formula	space group	case	functional	remark	transition level below conduction band (0/-1) [eV]
GaAl<sub>3</sub>As<sub>4</sub>	P-43m, No. 215	point defect Mg<sub>Ga</sub>	ML-r2SCAN with HSE06 band edges	further charges may be stable	1.85